Surrogate-model predictions

| Crystal | Functional | Remark | Result |
|---|---|---|---|
| P4/mmm NbRu(101) on F-43m GaP(110) | estimated r2SCAN+rVV10 | this method failed a lab check: work of separation | interface separation energy 2.91 J m-2 |
| Pnma AlO$_{2}$H(100) grown on Fm$\bar{3}$m LiF(100) | estimated r2SCAN+rVV10 | - | interface separation energy 0.42 J m-2 |
| Cr(110) on Ti-ended Ti3SiC2(0001) (312 MAX structure) | estimated r2SCAN+rVV10 | this method has passed no lab check, and failed one on pairs that react | work of interfacial separation per unit area 4.24 J m-2 |
| Fm-3m YB12(111) on P63/mmc Ti2AlN(0001) | estimated r2SCAN+rVV10 | - | interface separation energy 8.59 J m-2 |
| rhombohedral magnesium titanate (0001)/rhombohedral barium hexafluorostannate (11-20) | estimated r2SCAN+rVV10 | - | interface separation energy 0.58 J m-2 |
| Im$\bar{3}$m Li(110) grown on C2/m Nb$_{2}$Se(001) | estimated r2SCAN+rVV10 | - | interface separation energy 1.25 J m-2 |
| Na(110)/C-terminated Ti$_{3}$AlC(001) (antiperovskite structure) | estimated r2SCAN+rVV10 | this method has passed no lab check, and failed one on pairs that react | work of interfacial separation per unit area 0.94 J m-2 |
| I4$_{1}$/amd Sn(110) grown on P4/mmm TaRu(110) | estimated r2SCAN+rVV10 | - | interface separation energy 2.87 J m-2 |
| Cmcm HfSi$_{2}$(001) grown on P6$_{3}$/mmc Tb(0001) | estimated r2SCAN+rVV10 | - | interface separation energy 3.2 J m-2 |
| Fddd TiGe$_{2}$(111) grown on Fm$\bar{3}$m TaN(100) | estimated r2SCAN+rVV10 | - | interface separation energy 1.89 J m-2 |
| I4/mmm In(001) grown on Fd$\bar{3}$m ScNi$_{2}$(111) | estimated r2SCAN+rVV10 | - | interface separation energy 2.63 J m-2 |
| Fm-3m Na2S(111) on F-43m GaAs(111)A | estimated r2SCAN+rVV10 | - | interface separation energy 0.52 J m-2 |
| Fm-3m Rh(100) on F-43m CdTe(110) | estimated r2SCAN+rVV10 | this method failed a lab check: work of separation | interface separation energy 2.09 J m-2 |
| Fe(110)/RuO$_{2}$(100) (rutile structure) | estimated r2SCAN+rVV10 | this method has passed no lab check, and failed one on pairs that react | work of interfacial separation per unit area 3.78 J m-2 |
| P$\bar{3}$m1 CaZn$_{2}$As$_{2}$(10$\bar{1}$1) grown on Pmn2$_{1}$ Cu$_{2}$MgSiSe$_{4}$(010) | estimated r2SCAN+rVV10 | - | interface separation energy 0.47 J m-2 |
| R$\bar{3}$m Y$_{2}$C(0001) grown on P$\bar{4}$m2 InGaSb$_{2}$(001) [zincblende (100)] | estimated r2SCAN+rVV10 | this method failed a lab check: work of separation | interface separation energy 2.14 J m-2 |
| P6$_{3}$/mmc Ho(10$\bar{1}$0) grown on R$\bar{3}$m PtTe(0001) | estimated r2SCAN+rVV10 | - | interface separation energy 2.26 J m-2 |
| P$\bar{6}$m2 TaN(11$\bar{2}$0) grown on F$\bar{4}$3m ZnSe(110) | estimated r2SCAN+rVV10 | this method failed a lab check: work of separation | interface separation energy 1.52 J m-2 |
| I4/mmm Ba$_{2}$HfS$_{4}$(001) grown on P4$_{3}$2$_{1}$2 Y$_{2}$Ge$_{2}$O$_{7}$(001) | estimated r2SCAN+rVV10 | - | interface separation energy 0.82 J m-2 |
| Pm$\bar{3}$n V$_{3}$Sb(111) grown on I4$_{1}$/amd ZrSiO$_{4}$(100) | estimated r2SCAN+rVV10 | this method failed a lab check: work of separation | interface separation energy 1.56 J m-2 |
| Pm-3n Mo3Ga(110) on R3m InSe(0001) | estimated r2SCAN+rVV10 | this method failed a lab check: work of separation | interface separation energy 1.78 J m-2 |
| P6$_{3}$/mmc MoTe$_{2}$(0001) grown on P4$_{2}$/ncm AuBr(001) | estimated r2SCAN+rVV10 | - | interface separation energy 0.24 J m-2 |
| I4/mcm Zr$_{2}$Si(211) grown on P$\bar{6}$m2 ZrTe(10$\bar{1}$0) | estimated r2SCAN+rVV10 | - | interface separation energy 1.48 J m-2 |
| AgMg(110)/Si-terminated Mo$_{3}$Si(110) (A15 structure) | estimated r2SCAN+rVV10 | this method has passed no lab check, and failed one on pairs that react | work of interfacial separation per unit area 2.12 J m-2 |
| Pm$\bar{3}$m CoGa(111) grown on Fd$\bar{3}$m LaNi$_{2}$(100) | estimated r2SCAN+rVV10 | - | interface separation energy 3.42 J m-2 |
| Cmcm Pd3Te2(010) on Fm-3m CoSi2(110) | estimated r2SCAN+rVV10 | - | interface separation energy 2.41 J m-2 |
| Im-3m Li(100) on Pm-3n V3Si(100) | estimated r2SCAN+rVV10 | - | interface separation energy 2.1 J m-2 |
| P4$_{2}$/mnm MoO$_{2}$(100) grown on Pnma NiSi(001) | estimated r2SCAN+rVV10 | - | interface separation energy 1.78 J m-2 |
| Fm$\bar{3}$m Ir(110) grown on P4/mmm MnPt(001) | estimated r2SCAN+rVV10 | - | interface separation energy 5.34 J m-2 |
| Pm$\bar{3}$n V$_{3}$Sn(110) grown on F$\bar{4}$3m NiMnSb(110) | estimated r2SCAN+rVV10 | - | interface separation energy 3.75 J m-2 |
| Pnma HfSi(110) grown on Pm$\bar{3}$m PdCu$_{3}$(100) | estimated r2SCAN+rVV10 | - | interface separation energy 3.33 J m-2 |
| Cmcm Gd3NbO7(010) on I-42m Cu2ZnGeS4(001) | estimated r2SCAN+rVV10 | - | interface separation energy 0.73 J m-2 |